Crystal  Symmetry  System  Method  Remark  Result
NaTa₀.₂₅Sb₀.₇₅O₃/NaNbO₃ interface, pseudomorphic on CaTiO₃(001)  -  -  an ML model of a dielectric-dependent hybrid+SOC  this method failed a lab check  valence band offset (first layer relative to the second layer) -0.66 eV
orthorhombic PbYS (lead yttrium sulfide)  Pmmn, #59  neutral S vacancy defect, in the sulfur-rich limit  ML-r2SCAN+rVV10  -  ΔE_f 4.69 eV
In6Ga6Sn3O23  Pnnm  -  ML-HSE06  -  estimated energy gap 1.79 eV
monoclinic SnCr₃O₉ (tin chromium oxide)  P2₁, #4  -  ML-r2SCAN  -  conduction-band effective mass 10.3 m0
RaBaCaIrO6  F-43m  (110) surface  ML-RPBE  -  E_ads(H) from RPBE -1.36 eV
single-layer SnSe on an AuAl₂ (111) electrode  -  -  ML-r2SCAN+rVV10 with HSE06 band edges  this method failed a lab check  n-SBH 0.67 eV
orthorhombic Ca-Sn-Pt compound Ca₃Sn₂Pt₅  Cmcm, #63  -  ML-r2SCAN  -  electron-phonon resistivity at 300 K 32.5 μΩ·cm
BaTl2F8  I422  neutral F vacancy, F-rich  ML-r2SCAN  -  ΔE_f 2.74 eV
tetragonal KPrTe₄ (potassium praseodymium telluride)  P4/nbm, #125  -  ML-r2SCAN+rVV10  -  rigidity modulus 18.4 GPa
trigonal Ir-Pd-Pt-Rh compound Ir₃Pd₃₅Pt₂₀Rh₂  P3m1, #156  (101̄2) surface  ML-r2SCAN  -  specific surface energy 1.82 J/m²
monoclinic Bi₄C₈CdGe₄Sc₁₂Ta₂  P2/m, #10  -  ML-r2SCAN+rVV10  -  enthalpy of formation -0.79 eV per atom
tetragonal LaGa₂Si₂ (lanthanum gallium silicide)  I4/mmm, #139  Ga and Si on each other's sites, charge: 0  ML-r2SCAN  -  total energy change on exchanging the positions of two nearby atoms 0.36 eV
spinel magnesium manganite  I4₁/amd, #141  evaluated at temperature T = 300 K  ML-r2SCAN+U  -  k_L (no isotope scattering) 20.9 W/(m·K)
orthorhombic La-Ag-Au compound La₃Ag₄Au₄  Immm, #71  -  ML-r2SCAN  -  incompressibility 81 GPa
bilayer of TaSe₂I₂  -  -  ML-r2SCAN+rVV10  this method failed a lab check  energy per unit area required to separate the layers 0.233 J/m²
Ta4Nb2O15  P21/c  interstitial Li  ML-r2SCAN+rVV10 with HSE06 band edges  further charges may be stable  transition level ε(+/0) measured from the VBM 3.89 eV
CaZr2F10  C2/c  (001) surface  ML-r2SCAN  -  ionization energy 9.85 eV
lanthanum hafnium oxynitride glass (Hf/(La+Hf) = 0.4, N/(N+O) = 0.5)  -  -  ML-r2SCAN+rVV10  a learned potential made the glass  Young's modulus 91 GPa
LiNiO2  P21/c  Er on Li's site  an ML model of the study of a defect (r2SCAN, against HSE06's band edges)  further charges may be stable  formation energy of the defect with the Fermi level at mid-gap, under growth conditions that favour it 1.97 eV
single-layer BiOCl on a CoSi₂ (111) electrode  -  -  ML-r2SCAN+rVV10  -  unrelaxed work of adhesion 0.26 J/m²
Ag (111)/fluorite-type NiSi₂ (111)  -  -  ML-r2SCAN+rVV10  this method failed a lab check  reversible work per unit area to separate the interface into two free surfaces 2.01 J/m²
monoclinic As₃Be₂PSi₂  C2, #5  As vacancy defect  ML-DD-RSH-CAM  further charges may be stable  transition level ε(0/−) measured from the VBM 1.37 eV
SrZr₀.₇₅Hf₀.₂₅O₃/Ba₀.₅Pb₀.₅TiO₃ interface, pseudomorphic on LaAl₀.₂₅Sc₀.₇₅O₃(001)  -  -  an ML model of a dielectric-dependent hybrid+SOC  this method failed a lab check  conduction band offset (second layer relative to the first layer) -2.04 eV
Sn₀.₁₆Te₀.₃₅S₀.₄₉ glass  -  -  ML-r2SCAN with HSE06's shift  a learned potential made the glass; this method failed a lab check  estimated optical band gap (Tauc) 0.76 eV